{"compound": "Zr-Cu-Zn compound Zr2CuZn2", "space_group": "C2/m", "method": "ML-DFT (PBEsol)", "predicted band gap [eV]": 0.00}
{"compound": "francium strontium indium nitride FrSr2InN5", "space_group": "P1", "method": "ML-r2SCAN, quasi-harmonic to first order", "mean linear thermal expansion at 300 K by r2SCAN [10⁻⁶/K]": 18.1}
{"compound": "Os (0001)/monolayer SnS2 junction", "method": "ML-r2SCAN+rVV10", "unrelaxed work of separation [J/m²]": 5.95}
{"compound": "Tb-Cu-Al compound Tb5CuAl4", "space_group": "P4/mmm", "method": "ML-r2SCAN meta-GGA", "bulk modulus [GPa]": 67}
{"compound": "barium magnesium bismuth fluoride BaMgBiF", "space_group": "P4/nmm", "system": "hydrogen interstitial, at the allowed chemical potentials that minimize its formation energy", "method": "ML-r2SCAN+rVV10 with HSE06 band edges", "remark": "further charges may be stable", "formation energy with Fermi level in mid gap [eV]": 1.50}
{"compound": "interface of Sn0.125Ge0.875 with Si0.0625Ge0.84375Sn0.09375, coherently strained to (110)-oriented Si0.5Ge0.5", "method": "ML-HSE06 + SOC", "remark": "this method failed a lab check", "electron barrier from the first layer into the second [eV]": 0.09}
{"compound": "Co-Hf-Zn compound Co2HfZn", "space_group": "Fm-3m", "system": "(331) facet", "method": "ML-r2SCAN meta-GGA", "surface energy [J/m²]": 2.33}
{"compound": "cesium europium iodide CsEuI3", "space_group": "P4/mbm", "method": "ML-r2SCAN+rVV10", "hole mass [m_e]": 27.4}
{"compound": "interface of Al0.8125In0.1875N with In0.0625Al0.1875Ga0.75N, coherently strained to (0001)-oriented ZnO", "method": "ML-HSE06 + SOC", "remark": "this method failed a lab check", "electron barrier from the first layer into the second [eV]": -0.34}
{"compound": "amorphous Zn67In25Sn8 oxide", "method": "ML-r2SCAN+rVV10", "remark": "a learned potential made the glass", "density [g/cm³]": 6.12}
{"compound": "FrYMnSe3", "space_group": "Cmcm", "system": "Fr on Mn's site, in the growth that favours it most", "method": "ML-r2SCAN+rVV10 with HSE06 band edges", "remark": "further charges may be stable", "formation energy with Fermi level in mid gap [eV]": 2.05}
{"compound": "cobalt tin oxide Co2SnO3", "space_group": "P-1", "method": "ML-r2SCAN+U", "bulk modulus [GPa]": 60}